Rough figures, taken from calculations and perturbed at random

Within approximate r2SCAN, interstitial vanadium diffusion in garnet Al5Y3O12 (q = +4, unpaired electrons: 1) (remark: In r2SCAN a form with the displaced host atom further from the guest, or the host further rearranged, lies up to 0.2 eV below the lowest compact form) is found to have a three-dimensional migration energy of 0.99 eV.

Within approximate r2SCAN, In on B moving with a neighbouring V_B, q = -3 in BN (zinc-blende) is found to have an activation energy for migration (in all three dimensions) of 3.27 eV.

Within approximate r2SCAN, interstitial vanadium diffusion in 3C-carborundum [F-43m, No. 216] (charge state +2, unpaired electrons: 3) (remark: If the spin changes on the way, to 1 unpaired electrons, the barrier in r2SCAN could be as low as 2.49 eV; If the spin changes on the way, to 1 unpaired electrons, the barrier in HSE06 could be as low as 2.58 eV) is found to have a three-dimensional migration energy of 3.27 eV.

C_int carrying total charge +4 in rutile SnO2 was studied in approximate r2SCAN, where its migration barrier (along [0 0 1]) equals 0.69 eV.

Within approximate HSE06, mobile interstitial Sb, q = +1 in silicon (remark: In r2SCAN a form with the displaced host atom further from the guest, or the host further rearranged, lies up to 0.3 eV below the lowest compact form) is found to have a long-range migration barrier (in all three dimensions) of 0.75 eV.

Within approximate r2SCAN, P_i carrying total charge +1 in SiGe (ordered zinc-blende) is found to have a migration barrier (in all three dimensions) of 0.4 eV.

The +3 state of In(i) in CaF2 (fluorite-type) was studied in approximate HSE06 (remark: r2SCAN's barrier changed by -0.52 eV from the smaller supercell to the larger, so it may not be converged in the cell's size; In r2SCAN a form with the displaced host atom further from the guest, or the host further rearranged, lies up to 0.4 eV below the lowest compact form; The lowest form's or the saddle's largest moves, in the smaller cell and then in HSE06, add up to over 0.8 Å, so HSE06's value is less sure), where its migration barrier (in all three dimensions) equals 2.37 eV.

In(i), q = +3 in hafnon, HfSiO4 was studied in approximate r2SCAN, where its hopping barrier for long-range diffusion (along [0 0 1]) equals 0.48 eV.

Within approximate r2SCAN, Pd in interstitial configuration with charge 0 in wurtzite AlN is found to have a migration barrier (within the (0 0 1) plane) of 0.88 eV.

Ga in interstitial configuration with charge +3 in rock-salt MgO was studied in approximate r2SCAN, where its long-range migration barrier (in all three dimensions) equals 0.57 eV.

Within approximate r2SCAN, the Hf interstitial, q = +2 in Ge [Fd-3m] (diamond-cubic, unpaired electrons: 2) is found to have a migration enthalpy (in all three dimensions) of 1.3 eV.

Interstitial Au [+1] in In0.5Ga0.5As, with In and Ga in alternate (001) planes (the real alloy is mostly random) was studied in approximate r2SCAN, where its migration energy (within the (0 0 1) plane) equals 0.51 eV.

Within approximate r2SCAN, interstitially diffusing F carrying total charge +1 in SrTiO3 [I4/mcm] (tetragonal) (remark: r2SCAN's barrier changed by +0.56 eV from the smaller supercell to the larger, so it may not be converged in the cell's size; At the highest saddle the closed shell isn't the lowest electronic state) is found to have a migration barrier (in all three dimensions) of 2.71 eV.

Within approximate r2SCAN, F interstitial in charge state -1 in La2O3 (hexagonal) is found to have a hopping barrier for long-range diffusion (within the (0 0 1) plane) of 0.89 eV.

The interstitial Ti atom carrying total charge +2 in WS2 [P63/mmc] (bulk 2H, unpaired electrons: 2) was studied in approximate HSE06 (remark: r2SCAN's barrier changed by -0.15 eV from the smaller supercell to the larger, so it may not be converged in the cell's size), where its migration enthalpy (within the (0 0 1) plane) equals 1.06 eV.

Mobile interstitial As with charge +5 in rutile TiO2 was studied in approximate HSE06 (remark: The test that the top is a first-order saddle didn't settle), where its migration barrier (along [0 0 1]) equals 0.96 eV.